The (010) surface of monoclinic ordered Nb<sub>2.5</sub>Ta<sub>0.5</sub>C<sub>2</sub> (space group #12) was studied in ML-r2SCAN, where its adsorption energy of F by r2SCAN equals -2.63 eV.